Compound & Space group & Theory & Young's modulus E [GPa] \\
\hline
Ba3Y3W2N9 & P23 & ML-r²SCAN+rVV10 & 101 \\
Ba2Ta2O7 & C2 & ML-r²SCAN & 116 \\
WMn4Ir & F-43m & ML-r²SCAN & 292 \\
BaSc9Ga20Ni6 & P-6 & ML-r²SCAN & 148 \\
SiNi6Sn2 & Fm-3m & ML-r²SCAN & 141 \\
C6H12SrO14P2 & P-1 & ML-r²SCAN+rVV10 & 35 \\
NiAgTe3P2 & P4/mmm & ML-r²SCAN+rVV10 & 55 \\
Th3Al2Sb3As2 & I4mm & ML-r²SCAN+rVV10 & 111 \\
La6Al9AgO2 & P-6 & ML-r²SCAN & 102 \\
MgZrP2 & P3m1 & ML-r²SCAN & 112 \\
Ca3In3CuNi4Pd & P3m1 & ML-r²SCAN & 74 \\
KAlS4O8 & P63mc & ML-r²SCAN+U & 49 \\
ZrNiSi2 & P4/nmm & ML-r²SCAN & 241 \\
Tb4RhCd & F-43m & ML-r²SCAN & 74 \\
CoSbAsO6 & P-31c & ML-r²SCAN+U & 195 \\
BaSn3O4 & R3m & ML-r²SCAN+rVV10 & 39 \\